Estimates, from a fitted model

compound | ML-estimated highest phonon frequency [cm⁻¹]
CoMo2O8Rb2 = 940
Ge4O6Pb = 760
Li3O16Ta4Y3 = 860